Calculated results with some random noise added

1. monoclinic HfO2 (space group P21/c), Sc on Hf's site next to interstitial F: approximate DFT-HSE06 (remark: Sc_Hf–F_i can rearrange into a lower defect; F_i can rearrange into a lower defect) binding energy (positive if they attract) (Sc_Hf(-1) + F_i(-1) → Sc_Hf–F_i(-2)) 0.13 eV
2. rhombohedral lanthanum aluminium oxide, F–Ca defect pair (F(O)–Ca(La)): approximate DFT-HSE06 binding energy (positive if they attract) (Ca_La(0) + F_O(+1) → Ca_La–F_O(+1)) 0.12 eV
3. SiC (space group P63mc), Br migration by the interstitial mechanism, 4H, charge -1: approximate DFT-r2SCAN migration barrier (within the (0 0 1) plane) 1.04 eV
4. α-Al2O3 (space group R-3c), Mg on Al's site next to a vacancy of O: approximate DFT-HSE06 transition level above valence band (0/-1) 4.9 eV
5. c-boron nitride, vacancy–O defect pair (V(B)–O(N)): approximate DFT-HSE06 transition level above valence band (+1/0) 0.36 eV
6. wurtzite BeO (space group P63mc), Li on Be's site next to a vacancy of O: approximate DFT-HSE06 binding energy (positive if they attract) (between neutral defects) 4.15 eV
7. tetragonal rutile tin(IV) oxide, H–N defect pair (H(i)–N(O)): approximate DFT-HSE06 transition level above valence band (+1/0) 0.67 eV
8. monoclinic zirconium(IV) oxide, vacancy–Ti defect pair (V(O)–Ti(Zr)): approximate DFT-HSE06 transition level above valence band (+3/+2) 0.34 eV
9. ordered Hf0.5Zr0.5O2 (space group No. 7), H–Ga defect pair (H(i)–Ga(Hf)), ordered alloy structure: approximate DFT-HSE06 binding energy (positive if they attract) (Ga_Hf(-1) + H_i(+1) → Ga_Hf–H_i(0)) 0.67 eV
10. alpha-gallium mononitride, Be–Zn defect pair (Be(i)–Zn(Ga)): approximate DFT-HSE06 binding energy (positive if they attract) (Fermi level at mid-gap) 1.44 eV
11. diamond cubic elemental silicon (space group No. 227), N–Au defect pair (N(Si)–Au(Si)): approximate DFT-HSE06 binding energy (positive if they attract) (Au_Si(0) + N_Si(+1) → Au_Si–N_Si(+1)) 1.12 eV
12. bixbyite yttrium sesquioxide (space group No. 206), Ta hopping between interstitial positions, q=+2, unpaired electrons: 3: approximate DFT-HSE06 (remark: If the spin changes on the way, to 1 unpaired electrons, the barrier in r2SCAN could be as low as 2.12 eV; If the spin changes on the way, to 1 unpaired electrons, the barrier in HSE06 could be as low as 2.26 eV) migration barrier (in all three dimensions) 2.55 eV
13. wurtzite zinc monoxide (space group No. 186), S hopping between interstitial positions, q=+2: approximate DFT-HSE06 migration barrier (within the (0 0 1) plane) 1.08 eV
14. hexagonal La2O3 (space group P-3m1), Hf on La's site next to a vacancy of La: approximate DFT-HSE06 (remark: the host may rearrange around v_La(-1)) binding energy (positive if they attract) (Hf_La(+1) + v_La(-1) → Hf_La–v_La(0)) 0.97 eV
15. beta-trisilicon tetranitride, O–Mg defect pair (O(N)–Mg(Si)): approximate DFT-HSE06 transition level above valence band (+1/0) 0.4 eV
16. CuAu-I ordered InGaAs2 (space group P-4m2), C on As's site next to C on As's site, an ordered alloy: approximate DFT-HSE06 (remark: the host may rearrange around C_As–C_As(0)) binding energy (positive if they attract) (between neutral defects) 0.11 eV
17. quartz-type germanium(IV) oxide, Y–N defect pair (Y(Ge)–N(O)): approximate DFT-HSE06 (remark: N_O–Y_Ge can rearrange into a lower defect; the host may rearrange around N_O–Y_Ge(+1); Y_Ge can rearrange into a lower defect) binding energy (positive if they attract) (N_O(+1) + Y_Ge(0) → N_O–Y_Ge(+1)) 2.88 eV
18. zincblende zinc monosulfide (space group No. 216), P hopping between interstitial positions, q=-1: approximate DFT-HSE06 migration barrier (in all three dimensions) 0.73 eV
19. alpha-quartz SiO2 (space group P3221), B on Si's site next to interstitial Na: approximate DFT-HSE06 binding energy (positive if they attract) (B_Si(-1) + Na_i(+1) → B_Si–Na_i(0)) 1.54 eV
20. wurtzite aluminium nitride (space group No. 186), Sc–B defect pair (Sc(Al)–B(Al)): approximate DFT-HSE06 transition level above valence band (+1/0) 0.33 eV
21. garnet Y3Al5O12 (space group No. 230), Pd hopping between interstitial positions, q=+2: approximate DFT-r2SCAN migration barrier (in all three dimensions) 0.67 eV
22. C (carbon) (space group No. 227), H–Sn defect pair (H(i)–Sn(C)): approximate DFT-HSE06 transition level above valence band (0/-1) 3.38 eV
23. monoclinic gallium sesquioxide, Si–Ca defect pair (Si(Ga)–Ca(Ga)): approximate DFT-HSE06 binding energy (positive if they attract) (Fermi level at the host's own trapped hole's level) 0.34 eV
24. rutile titanium(IV) oxide (space group No. 136), Fe hopping between interstitial positions, q=+3, unpaired electrons: 3: approximate DFT-HSE06 (remark: The test that the top is a first-order saddle didn't settle; If the spin changes on the way, to 5 unpaired electrons, the barrier in r2SCAN could be as low as 0.20 eV; In HSE06 the form with 5 unpaired electrons is 0.30 eV lower, and its own barrier is 0.24 eV) migration barrier (along [0 0 1]) 0.43 eV
25. cubic BAs (space group F-43m), C on As's site next to a vacancy of B: approximate DFT-HSE06 transition level below conduction band (0/-1) 1.61 eV
26. zincblende zinc monoselenide (space group No. 216), H–vacancy defect pair (H(i)–V(Zn)): approximate DFT-HSE06 (remark: the host may rearrange around v_Zn–H_i(+1)) binding energy (positive if they attract) (v_Zn(0) + H_i(+1) → v_Zn–H_i(+1)) 0.92 eV
27. cubic indium monophosphide (space group No. 216), Sn–Sn defect pair (Sn(In)–Sn(In)): approximate DFT-HSE06 binding energy (positive if they attract) (between neutral defects) -0.25 eV
28. zincblende gallium monoarsenide (space group No. 216), O–Ga defect pair (O(As)–Ga(As)): approximate DFT-HSE06 binding energy (positive if they attract) (Ga_As(-2) + O_As(+1) → Ga_As–O_As(-1)) 0.99 eV
29. 2H-tungsten(IV) sulfide (space group No. 194), N atom occupying a S lattice site (N(S)): approximate DFT-HSE06 transition level above valence band (0/-1) 0.07 eV
30. C-type scandium sesquioxide, Mg–Mg defect pair (Mg(Sc)–Mg(Sc)): approximate DFT-HSE06 (remark: the host may rearrange around Mg_Sc–Mg_Sc(+2); the host may rearrange around Mg_Sc–Mg_Sc(+1)) transition level above valence band (+2/+1) 0.06 eV
31. zircon-type hafnium(IV) silicate, Ti–N defect pair (Ti(Hf)–N(O)): approximate DFT-HSE06 transition level above valence band (+1/0) 2 eV
32. sinoite (disilicon dinitride oxide), vacancy–B defect pair (V(N)–B(Si)): approximate DFT-HSE06 (remark: B_Si–v_N can rearrange into a lower defect) transition level below conduction band (0/-2) 0.71 eV